crystal; symmetry; case; theory; remark; result
monolayer ZrS2 on Ir(111); -; -; ML-r2SCAN+rVV10 with HSE06 band edges; this method failed a lab check; barrier height Φ_Bn 0.67 eV
Nb7V8SiO32; No. 1; (010)-oriented surface, from the bulk band edges; ML-HSE06; -; E_vac − E_VBM 6.27 eV
HfTaRe; P4/nmm; -; ML-r2SCAN; -; bulk modulus B_0 199 GPa
LaMg3P3; No. 194; (10-11)-oriented surface, from the bulk band edges; ML-r2SCAN+rVV10; -; E_vac − E_VBM 4.07 eV
ZnC2O4; P21/c; Cl on O's site; ML-HSE06; further charges may be stable; E(0/1-) - E_VBM 4.45 eV
Ni3ZnN; No. 63; -; ML-r2SCAN; -; G 65 GPa
YMgGa2; No. 59; (021)-oriented surface; ML-r2SCAN; -; work function φ 3.72 eV
amorphous Si–Al–O–N (36 at.% Si, 4.4 at.% Al, 21.4 at.% O and 38.1 at.% N); -; -; ML-r2SCAN+rVV10; a learned potential made the glass; Young's modulus (Y) 196 GPa